* Ag(111)/monolayer GaTe junction: ML-r2SCAN+rVV10 with HSE06 band edges (remark: this method failed a lab check) Φ_Bn 0.42 eV